compound, symmetry, theory, average plasma frequency [eV]
Fe2TeAu, Fm-3m, "ML-r²SCAN, from the Fermi surface", 3.88